Estimates, from a fitted model

# ML-estimated lattice constant a [Angstrom]
Pt3N [R-3c], 4.278
Eu3BiWO9 [P3], 8.47
TaPSe4 [P63/mmc], 5.484
ZrMoAu [P63/mmc], 4.402
Cs3NaI2O6F2 [P-3m1], 6.90
VGe [P63/mmc], 4.261
SrV2Zn3H2O10 [R-3m], 6.70
TbSi2B2 [P4/mbm], 4.177